Estimates, from a fitted model

ML-estimated electrical resistivity [μΩ cm]:
TePd0.6S0.4 = 81
Fe0.02Co0.98Sn2.92 = 58
Cd2Ge = 38.0
Sc5SiB2 = 100
GdTa2SnPd12 = 46.7
Pt5Sn0.8Ge0.2P = 57
SbP = 82
CePd0.42In1.58Si2 = 62
Ca2PdCd16 = 21.0
DyPt3Ge = 123
Y4Zn5Ge6 = 58
DyCr2Si2C = 117
La3Eu0.15Ni1.85B2N2.92 = 80
HfSiO = 44.4
YRhC2 = 87
Ni2CuSe2 = 73
Sr6CoSn26Ir8Pd = 92
CeCoC1.8N0.2 = 119
BaIrSe3 = 341
Zr3Ge2 (P4/mbm, #127) = 83
Ho4Mn2As5 = 254
Cd0.95Ti0.05 = 20.0
Ta3.5Ge0.5 = 115
PrAl1.61Si0.39 = 75
CeRuIn5 = 30.1
LaMgZn2 = 35.4
Co3Ge2Te2 (R-3m, #166) = 240
CInYb2 (P6_3/mmc, #194) = 75
Cr0.85La0.15 = 94
CaFe2As1.46P0.54 = 200
Co3Cu16Ge3B2 = 26.7
Tb4CoCd = 139